| formula | space group | method | result |
|---|---|---|---|
| Li₂PbMgO₄ | #119 | ML-HSE | electronic part of the relative permittivity (ε_el) 4.17 |
| KC₂O₂ | #14 | ML-r²SCAN | m_h* 8.1 m₀ |